Estimated by a model fitted to DFT

Calculations on the nitrogen-fluorine pair (N_{O}–F_{i}) in beta-Ga2O3 (space group C2/m) with estimated HSE06 hybrid DFT yield an Eb for Fermi level at the conduction band minimum (positive means attraction) of -0.31 eV.
With ML-estimated HSE06 hybrid DFT, we obtain for N on O's site next to Y on Al's site in theta-Al2O3 (space group C2/m) an Eb for N_{O}^+3 + Y_{Al}^0 ⇌ (N_{O}–Y_{Al})^+3 (positive means attraction) of 0.39 eV.
With ML-estimated HSE06 hybrid DFT, we obtain for the oxygen-vacancy pair (O_{In}–V_{Ga}) in indium gallium zinc oxide InGaZnO4 (space group P2/m) (chemically ordered alloy) an Eb for O_{In}^0 + V_{Ga}^-3 ⇌ (O_{In}–V_{Ga})^-3 (positive means attraction) of 0.52 eV.
Calculations on Fe on Hf's site next to Nb on Hf's site in monoclinic HfO2 (space group P21/c) with ML-estimated HSE06 hybrid DFT yield an Eb for neutral pair from neutral constituents (positive means attraction) of 2.94 eV.